Approximate values from a learned model for possibly hypothetical materials (not simulated directly).

Task: estimate the ML-r2SCAN+rVV10 with HSE06 band edges result for Cd vacancy in RbCdCl3 (Pnma) (remark: further charges may be stable).
Answer: E(0/+) - E_VBM 0.9 eV

Task: estimate the ML-r2SCAN result for MgBa2TeO6(101) surface (Pmmn).
Answer: ionization energy 4.5 eV

Task: estimate the ML-r2SCAN result for Ga2CS(010) surface (Pmc21).
Answer: ionization energy 5.7 eV

Q: What does ML-r2SCAN+rVV10 with HSE06 band edges give for 1L-h-BN supported on Cu3Au(111) (remark: this method failed a lab check)?
A: The electron barrier height is 3.3 eV.

Task: estimate the ML-r2SCAN result for amorphous SiO2/HfO2 with a mixed-oxide dipole layer (75% Tc, 25% Mo) (remark: a learned potential made the glass; this method failed a lab check; the HfO2 is largely crystalline).
Answer: Vt shift -0.21 V

Q: What does ML-r2SCAN+rVV10 give for Be3MgTe4(102) surface (I-42m)?
A: The ionization energy is 5.7 eV.

Q: What does ML-r2SCAN give for the S–Sn antisite pair in Sn2Pd3S2 (I213) (charge: 0)?
A: The antisite pair formation energy (nearby sites) is 2.2 eV.

Task: estimate the ML-r2SCAN+rVV10 result for SnMg3Ge4As2P6 (C2/c).
Answer: heat of formation -0.2 eV/atom